Approximate values: calculated results with some random noise added.

Estimated pair binding energy (positive = bound) for V_O^{2+} + V_O^{2+} ⇌ (V_O-V_O)^{4+} for V_O-V_O in ZnO (remark: v_O–v_O(+4) may not be converged) (approximate r2SCAN): about -1.58 eV.
[approximate HSE06] The pair binding energy (positive = bound) for p-type limit, EF = Ev for H_i-H_i in 2H-WS2 (P63/mmc, #194) is 1.01 eV.
System: the Al0.75In0.25P–AlSb0.3125P0.6875 heterointerface on GaAs(001); functional: approximate HSE06 + spin-orbit coupling; Ec(AlP0.6875Sb0.3125) - Ec(In0.25Al0.75P): 0.30 eV.
Next is W_Hf-O_i in HfZrO4 (Pc, #7, modeled as an ordered alloy), where approximate HSE06 puts the metastable charge-state transition level (2+/+) referenced to the VBM at 2.9 eV.
Q: What is the approximate r2SCAN most negative segregation energy for Ca in Rh at 800 K? A: -1.29 eV.
Approximate r2SCAN+rVV10 with HSE06 band edges | a WTeSe/platinum disulfide heterobilayer (remark: this method failed a lab check: barrier for holes) | Ev(PtS2) - Ev(WTeSe) | about -1.6 eV
Applied to Zn_Sn-V_O in rutile SnO2, approximate HSE06 gives the pair binding energy (positive = bound) for neutral defects as 4.9 eV.
For the metastable charge-state transition level (2+/+) referenced to the VBM of C_O-Zr_Ga in β-Ga2O3 (C2/m, #12), approximate r2SCAN yields 1.42 eV.
For reference, the approximate r2SCAN energy barrier for migration along [0 0 1] for diffusion of interstitial Be in monoclinic HfO2 (+2 charge state) is 0.80 eV.
For a system consisting of the palladium(111)/dimolybdenum carbide (101) (ζ-Fe2N type) interface, the approximate r2SCAN+rVV10 work of separation (WoS) is 3.80 J m⁻².
Our approximate HSE06 estimate of the charge-state transition level (3+/2+) under the CBM for O_N-N_i in AlN (remark: O_N–N_i(+3) is lower with its parts further apart; the host may rearrange around O_N–N_i(+3); O_N–N_i(+2) is lower with its parts further apart; the host may rearrange around O_N–N_i(+2)) is 5.76 eV.
